Neural-network predictions for materials that may not exist.

ML-r²SCAN with HSE06's shift run on amorphous Ge₂₀Sb₂₆Te₂₉Se₂₅ (remark: a learned potential made the glass; this method failed a lab check) finished: estimated Tauc gap = 0.71 eV
ML-r²SCAN with HSE06's shift run on amorphous Si₀.₆Sr₀.₂₇Zr₀.₁₃O₀.₂₄₇N₀.₉₈₉ (remark: a learned potential made the glass; this method failed a lab check) finished: estimated Tauc gap = 3.46 eV
ML-r²SCAN with HSE06's shift run on amorphous 92TiO₂·8ZrO₂ (remark: a learned potential made the glass; this method failed a lab check) finished: estimated Tauc gap = 4.01 eV
ML-r²SCAN with HSE06's shift run on amorphous Al₄₅Zr₃₉Se₁₆ (remark: a learned potential made the glass; this method failed a lab check) finished: estimated Tauc gap = 2.63 eV
ML-r²SCAN with HSE06's shift run on amorphous Sb90Al10 oxynitride with 50% N (remark: a learned potential made the glass; this method failed a lab check) finished: estimated Tauc gap = 2.49 eV
ML-r²SCAN with HSE06's shift run on amorphous 83.5Nb₂O₅·16.5SrO (remark: a learned potential made the glass; this method failed a lab check) finished: estimated Tauc gap = 4.19 eV
ML-r²SCAN with HSE06's shift run on amorphous As30Se70 (remark: a learned potential made the glass; this method failed a lab check) finished: estimated Tauc gap = 1.55 eV
ML-r²SCAN with HSE06's shift run on amorphous Al₀.₅₁Si₀.₄₉O₁.₄₄₉N₀.₁₉₈ (remark: a learned potential made the glass; this method failed a lab check) finished: estimated Tauc gap = 5.84 eV
ML-r²SCAN with HSE06's shift run on amorphous 57SiO₂·43ZrO₂ (remark: a learned potential made the glass; this method failed a lab check) finished: estimated Tauc gap = 5.68 eV
ML-r²SCAN with HSE06's shift run on amorphous Ti45La43Si12 oxide (remark: a learned potential made the glass; this method failed a lab check) finished: estimated Tauc gap = 4.50 eV
ML-r²SCAN with HSE06's shift run on amorphous In₄₂Sb₁₃S₄₅ (remark: a learned potential made the glass; this method failed a lab check) finished: estimated Tauc gap = 0.67 eV
ML-r²SCAN with HSE06's shift run on amorphous 87.6TeO₂·12.4La₂O₃ (remark: a learned potential made the glass; this method failed a lab check) finished: estimated Tauc gap = 3.72 eV
ML-r²SCAN with HSE06's shift run on amorphous V53Sc38Al9 oxynitride with 31% N (remark: a learned potential made the glass; this method failed a lab check) finished: estimated Tauc gap = 3.31 eV
ML-r²SCAN with HSE06's shift run on amorphous 87ZrO₂·9TiO₂·4SiO₂ (remark: a learned potential made the glass; this method failed a lab check) finished: estimated Tauc gap = 4.61 eV
ML-r²SCAN with HSE06's shift run on amorphous Ge₂₇Se₃₂S₄₁ (remark: a learned potential made the glass; this method failed a lab check) finished: estimated Tauc gap = 2.03 eV
ML-r²SCAN with HSE06's shift run on amorphous 38.8B₂O₃·35.8TiO₂·10.4La₂O₃·14.9GeO₂ (remark: a learned potential made the glass; this method failed a lab check) finished: estimated Tauc gap = 4.47 eV
ML-r²SCAN with HSE06's shift run on amorphous 71ZrO₂·29SrO (remark: a learned potential made the glass; this method failed a lab check) finished: estimated Tauc gap = 5.26 eV
ML-r²SCAN with HSE06's shift run on amorphous 65.3Nb₂O₅·34.7SiO₂ (remark: a learned potential made the glass; this method failed a lab check) finished: estimated Tauc gap = 4.28 eV
ML-r²SCAN with HSE06's shift run on amorphous Sb₉Te₆₃Se₂₈ (remark: a learned potential made the glass; this method failed a lab check) finished: estimated Tauc gap = 0.59 eV
ML-r²SCAN with HSE06's shift run on amorphous Si₀.₇₅Al₀.₂₅O₁.₆₅₉N₀.₁₄₄ (remark: a learned potential made the glass; this method failed a lab check) finished: estimated Tauc gap = 6.36 eV
ML-r²SCAN with HSE06's shift run on amorphous Hf57Ca25Ta18 oxide (remark: a learned potential made the glass; this method failed a lab check) finished: estimated Tauc gap = 5.20 eV
ML-r²SCAN with HSE06's shift run on amorphous Si81Zn10La9 oxide (remark: a learned potential made the glass; this method failed a lab check) finished: estimated Tauc gap = 6.42 eV
ML-r²SCAN with HSE06's shift run on amorphous 77.3SiO₂·17.8Al₂O₃·4.9La₂O₃ (remark: a learned potential made the glass; this method failed a lab check) finished: estimated Tauc gap = 6.70 eV
ML-r²SCAN with HSE06's shift run on amorphous Ge₃₅Si₉Te₃₈Se₁₈ (remark: a learned potential made the glass; this method failed a lab check) finished: estimated Tauc gap = 0.69 eV
ML-r²SCAN with HSE06's shift run on amorphous 62.5BaO·13.6B₂O₃·23.9SiO₂ (remark: a learned potential made the glass; this method failed a lab check) finished: estimated Tauc gap = 5.39 eV
ML-r²SCAN with HSE06's shift run on amorphous 78.8SrO·21.2Al₂O₃ (remark: a learned potential made the glass; this method failed a lab check) finished: estimated Tauc gap = 4.50 eV
ML-r²SCAN with HSE06's shift run on amorphous Mo₄₄Ge₁₉Te₃₇ (remark: a learned potential made the glass; this method failed a lab check) finished: estimated Tauc gap = 1.61 eV
ML-r²SCAN with HSE06's shift run on amorphous 53.8Al₂O₃·46.2TiO₂ (remark: a learned potential made the glass; this method failed a lab check) finished: estimated Tauc gap = 4.31 eV
ML-r²SCAN with HSE06's shift run on amorphous 40.7ZrO₂·19.8Ta₂O₅·39.5HfO₂ (remark: a learned potential made the glass; this method failed a lab check) finished: estimated Tauc gap = 4.88 eV
ML-r²SCAN with HSE06's shift run on amorphous 57.6SnO₂·13Ga₂O₃·15.8PbO·13.6TeO₂ (remark: a learned potential made the glass; this method failed a lab check) finished: estimated Tauc gap = 2.85 eV
ML-r²SCAN with HSE06's shift run on amorphous Nb₂₆Te₇₄ (remark: a learned potential made the glass; this method failed a lab check) finished: estimated Tauc gap = 1.05 eV
ML-r²SCAN with HSE06's shift run on amorphous Si19Ga29Sc52 (remark: a learned potential made the glass; this method failed a lab check) finished: estimated Tauc gap = 2.67 eV